ML-r2SCAN+rVV10 and r2SCAN gives Y4S3Se3 (space group Cm, #8) a highest polar longitudinal frequency of 341 cm-1.

ML-r2SCAN gives La2LuTaO7 (space group Imma, #74) a highest polar longitudinal frequency of 743 cm-1.